Neural-network predictions for real and hypothetical materials (not first-principles results).

Calculations on a (211)-oriented surface of Cs$_6$Li$_5$AlAs$_2$Te$_2$Se$_2$ [Ibam] with ML-DFT (r2SCAN) yield a γ$_{surf}$ of 0.29 J m⁻².
With ML-DFT (r2SCAN), we obtain for a (001)-oriented surface of VRuPd [P4/nmm] a γ$_{surf}$ of 1.41 J m⁻².